Machine-learning estimates, not calculations

Calculations on the hexagonal TiB2(10-11)/cubic Ag(110) interface with estimated r²SCAN+rVV10 yield a work of separation (WoS) of 2.16 J m⁻².
With estimated r²SCAN+rVV10, we obtain for the cubic YPd3(111)/tetragonal Cu2CdGeSe4(103) interface (remark: this method failed a lab check: work of separation) a work of separation (WoS) of 1.73 J m⁻².